Within ML-r2SCAN with HSE06 band edges, a Sc3CoC4 contact to InP(110) (remark: this method failed a lab check) is found to have a hole Schottky barrier of 1.14 eV.
Within ML-r²SCAN, Mg8Ni2Zn (No. 12) is found to have a VLT (10 nm film) of 17.5 %.
LaY2ZnPd (No. 123) was studied in ML-r²SCAN, where its reflectance at a wavelength of 633 nm equals 58.1 %.
SrAlIr2Ni (No. 129) was studied in ML-r²SCAN, where its interband ε2 at 3 eV equals 13.0.